Neural-network predictions for known or invented materials (not simulated directly)

Na3LiMo2O8·6H2O (R3c), migration of the H vacancy, ion charge: 2, path: the easiest by ML-HSE06 on a learned potential's paths => migration energy ΔEm 0.7 eV
CaVGe (P63/mmc), migration of the Ca interstitial, path: the easiest by ML-r2SCAN on a learned potential's paths => migration energy ΔEm 0.2 eV
MgIn3 (Pm-3m), migration of the In vacancy, path: the easiest by ML-r2SCAN on a learned potential's paths => migration energy ΔEm 0.3 eV
Y3AuSn3 (C2/m), migration of the Au vacancy, path: the easiest by ML-r2SCAN on a learned potential's paths => migration energy ΔEm 1.7 eV
BiOCl (R-3m), migration of the Bi vacancy, ion charge: 2, path: the easiest by ML-r2SCAN on a learned potential's paths => migration energy ΔEm 1.8 eV
BaSiSe2S (Pnma), migration of the Ba vacancy, ion charge: 1, path: the easiest by ML-r2SCAN on a learned potential's paths => migration energy ΔEm 0.9 eV
chalcopyrite AgInTe2, migration of the Ag vacancy, ion charge: 1, path: the easiest by ML-r2SCAN+rVV10 on a learned potential's paths => migration energy ΔEm 0.7 eV
orthorhombic MgSnN2, migration of the Mg interstitial, ion charge: 2, path: the easiest by ML-r2SCAN on a learned potential's paths => migration energy ΔEm 1.2 eV
Zr8HN7 (Fm-3m), N migration by the vacancy mechanism, path: the easiest by ML-r2SCAN on a learned potential's paths => migration energy ΔEm 3.2 eV
Sr3Al2As4 (C2/c), As migration by the vacancy mechanism, charge: -3, path: the easiest by ML-r2SCAN+rVV10 on a learned potential's paths => migration energy ΔEm 0.9 eV
SrTiV2O8 (P-3m1), migration of the vanadium vacancy, ion charge: 2, path: the easiest by ML-HSE06 on a learned potential's paths => migration energy ΔEm 1.8 eV
CuSn2O3 (R-3m), migration of the Sn vacancy, ion charge: 2, path: the easiest by ML-HSE06 on a learned potential's paths => migration energy ΔEm 0.8 eV